Estimates, from a fitted model

# ML-estimated stiffness coefficient C33 [GPa]; ML-estimated Debye temperature θ_D [kelvins]; ML-estimated volume per atom [Å³/atom]
La3B6Rh6C4 | 300 388 12.67
nickel dioxide | 70 472 9.76
Co4Si5O14 | 242 580 10.76
Ba1.3Ca0.7C2O6 (R-3m) | 75 355 13.73
terbium(III) telluride | 99 203 30.9
K$_{2}$HgF$_{4}$ | 62 209 18.28
YbTaTe$_{4}$ | 70 148 29.4
CsBrO$_{2}$ | 41.6 146 23.8
Mg0.982Co0.018O2H2 | 48.9 579 8.15
Zn$_{3}$Ga$_{2}$S$_{8}$ | 95 319 20.4
Zr$_{0.95}$Hf$_{0.05}$ | 158 271 23.2
BiFe$_{0.2}$Co$_{0.8}$O$_{3}$ | 154 294 13.22
Mg$_{0.9}$Mn$_{0.1}$O$_{2}$H$_{2}$ | 54 565 8.17
F$_{2}$ (P6$_{3}$/mmc) | 10.6 156 15.11
Pt$_{3}$Si | 312 253 14.41
Ba$_{2}$SrF$_{6}$ | 99 303 18.49
TbHg$_{3}$ | 100 143 22.7
O$_{12}$Re$_{3}$Tm | 80 245 16.11
Al$_{3}$CdAs$_{3}$S$_{13}$ | 39.5 245 24.4
V$_{0.08}$Ti$_{0.92}$ | 164 344 17.26
La$_{11}$Sn$_{10}$ | 99 223 31.9
GdSi2 | 154 336 18.61
Sc$_{5}$Si$_{4}$ | 170 498 18.77
V$_{5}$GeC$_{2}$ | 383 583 11.44
Cu$_{2}$SiO$_{4}$ | 139 479 10.56
BaZn$_{2}$ | 40.5 158 26.8
Ge0.9C0.1O2 | 132 401 12.76
RbNiBr$_{0.15}$Cl$_{2.85}$ | 53 200 25.0
La$_{9}$ZnSi$_{8}$ | 122 301 26.0
Fe$_{2}$SiO$_{5}$ | 286 602 10.78
ZrC$_{2}$ | 420 640 11.36
Br$_{3}$Cl$_{3}$CsNiRb$_{3}$ | 27.6 138 33.8